orthorhombic AIS (Pna2$_{1}$), point defect Sn$_{\mathrm{In}}$ / ML-HSE06 (remark: further charges may be stable) / transition level above valence band (+1/0) 1.56 eV
tetragonal Ca$_{4}$SiB (P4/mmm) / ML-r2SCAN / shear modulus 25.0 GPa